{"compound": "Cu2Si3C3", "space_group": "P63/mcm", "method": "ML-r2SCAN", "E_form [eV per atom]": 0.13}
{"compound": "UPb2Li2S6", "space_group": "R3c", "method": "ML-HSE06", "predicted energy band gap [eV]": 1.81}
{"compound": "Cr2RhPt2", "space_group": "I4mm", "method": "ML-r2SCAN", "E_form [eV per atom]": -0.29}
{"compound": "Cd3In2Ga4S12", "space_group": "Pm", "method": "ML-r2SCAN+rVV10", "remark": "without LO-TO splitting", "top zone-centre optical mode [1/cm]": 398}
{"compound": "a-In59Te33Ag8", "method": "ML-r2SCAN", "remark": "a learned potential made the glass", "zero-frequency dielectric constant": 29.8}
{"compound": "SnRh2", "space_group": "P42/mnm", "system": "(100) slab", "method": "ML-r2SCAN", "specific surface energy [J/m^2]": 1.59}
{"compound": "RuCoPd", "space_group": "Imma", "system": "(011) slab", "method": "ML-r2SCAN", "specific surface energy [J/m^2]": 2.09}
{"compound": "a-S59As41", "method": "ML-r2SCAN+D3", "remark": "a learned potential made the glass", "ΔE_form [eV per atom]": -0.06}
{"compound": "TlLi2AsS4", "space_group": "I-42m", "system": "Li_S", "method": "ML-r2SCAN with HSE06 band edges", "remark": "further charges may be stable", "(0/1-) CTL above the VBM [eV]": 1.50}
{"compound": "SrHfO3/SrZr0.25Sn0.75O3 on BaSnO3(001)", "method": "an ML model of a dielectric-dependent hybrid + SOC", "remark": "this method failed a lab check", "conduction band step from SrHfO3 to SrZr0.25Sn0.75O3 [eV]": -1.32}
{"compound": "Rh8Fe7Ge8", "space_group": "I-43d", "method": "ML-r2SCAN", "elastic shear modulus [GPa]": 46.7}
{"compound": "Ga2Rh8V", "space_group": "C2/m", "method": "ML-r2SCAN", "bulk modulus K [GPa]": 240}
{"compound": "Fm-3m KF(100) on Pnma Sr3SiO(010), fit 4", "method": "ML-r2SCAN+rVV10 with HSE06 band edges", "valence band step from Sr3SiO to KF [eV]": -6.85}
{"compound": "ordered Zr0.5Ti0.5O2", "space_group": "P21212", "system": "(Zr_Ti + Ti_Zr) defect complex, charge: 0", "method": "ML-r2SCAN", "antisite pair formation energy (nearby sites) [eV]": 0.04}
{"compound": "a-Si0.76Mg0.24O0.95N0.54", "method": "ML-r2SCAN", "remark": "a learned potential made the glass", "predicted electronic gap counting tail states [eV]": 3.44}
{"compound": "monolayer PtSe2 on Rh(110)", "method": "ML-r2SCAN+rVV10", "unrelaxed work of separation W_sep [J/m^2]": 1.98}